Estimates for ideal, clean interfaces

formula  theory  remark  work of separation [J/m²]
I4/mcm CuAl2(211) on Pnma Cr3C2(001)  surrogate r2SCAN+rVV10  -  3.75
film of NbN(100) [Fm-3m] on RbAlF4(001) [P4/mbm]  surrogate r2SCAN+rVV10  this method failed a lab check: work of separation  0.21
Fm-3m Th(110) on P-6m2 TaN(11-20)  surrogate r2SCAN+rVV10  -  4.06
film of GdNbO4(010) [C2/c] on Ar(111) [Fm-3m]  surrogate r2SCAN+rVV10  -  0.14
film of SiSe2(100) [Ibam] on CdP2(100) [Pna21]  surrogate r2SCAN+rVV10  -  0.21
film of InGaP2(112) [P-4m2] [zincblende (110)] on KYS2(10-14) [R-3m]  surrogate r2SCAN+rVV10  -  0.6
Fm-3m ZrC(100) on Fm-3m LaP(100)  surrogate r2SCAN+rVV10  this method failed a lab check: work of separation  0.97
film of TaN(11-20) [P-6m2] on Ti3Ge(110) [I-4]  surrogate r2SCAN+rVV10  -  4.07
film of CoPt(101) [P4/mmm] on CdP2(100) [Pna21]  surrogate r2SCAN+rVV10  this method failed a lab check: work of separation  1.66
film of CdTe(110) [F-43m] on ZnGeAs2(110) [I-42d]  surrogate r2SCAN+rVV10  -  0.47
film of BeS(110) [F-43m] on Sr2Ge(100) [Pnma]  surrogate r2SCAN+rVV10  -  0.6
F-43m BeSe(110) on Cmcm InPO4(011)  surrogate r2SCAN+rVV10  -  1.27